Learned estimates of DFT results for materials that may not exist.

Mg3CuF7 in Cm
functional: ML-r²SCAN
net magnetic moment: 0.00 μB per atom

tetragonal Zr₃GeO₈(001)/anosovite-type Ta₃N₅(001) interface
functional: ML-r²SCAN+rVV10 with HSE06 band edges
conduction offset (film less substrate): 1.1 eV